Estimates from a network trained on simulations for known or invented materials (not calculations).

formula	space group	theory	bulk modulus [GPa]
AgMnPd2	#65	ML-DFT (r2SCAN)	141